Surrogate-model predictions

| formula | method | remark | result |
|---|---|---|---|
| cubic Fe (110)/cubic TbHg (111) interface | ML-predicted r2SCAN+rVV10 | - | separation work 3.04 J/m2 |
| hexagonal Re (0001)/tetragonal TaP (001) interface | ML-predicted r2SCAN+rVV10 | - | separation work 5.38 J/m2 |
| cubic CdS (100)/tetragonal BaMoO4 (001) interface | ML-predicted r2SCAN+rVV10 | - | separation work 0.7 J/m2 |
| P213 PtAl(111) on P63/mmc ScAl3C3(0001) | ML-predicted r2SCAN+rVV10 | this method failed a lab check: work of separation | separation work 3.27 J/m2 |
| SiC (110) [F-43m]/tetragonal CdSnAs2 (101) interface | ML-predicted r2SCAN+rVV10 | - | separation work 1.01 J/m2 |
| Cmcm Ta3N5(001) on R-3c InF3(01-12) | ML-predicted r2SCAN+rVV10 | - | separation work 1.14 J/m2 |
| Ir (001)/TaN-terminated Ta2N (−12−11) (ε-Fe2N type) | ML-predicted r2SCAN+rVV10 | this method has passed no lab check, and failed one on pairs that react | ideal work of separation (W_sep) 6.02 J/m2 |
| cubic FeNi3 (110)/monoclinic Te2O5 (001) interface | ML-predicted r2SCAN+rVV10 | this method failed a lab check: work of separation | separation work 2.28 J/m2 |